Estimates, from a fitted model

# ML-estimated Debye temperature [K]; ML-estimated hardness [HV]
K3Se4V: 159, 100
Sn2La: 218, 230
B3Co4Pb13 (Pm-3n): 151, 210
SrAgAs2: 239, 270
IrTaVP: 329, 1000
Ag3Mg2PO6: 353, 551
filled skutterudite Ru4CaSb12: 269, 500
DyAlCu4 (F-43m): 329, 576
cubic ReGe0.1Si0.9 (P2_13, No. 198): 394, 1500
Al2LuSi5: 430, 530
Sb2PO5: 284, 340
CI3: 110, 90
Ni3As: 327, 470
Mo3As: 398, 1000
GdAg4Bi3S2O6: 226, 200
Au2Lu: 219, 200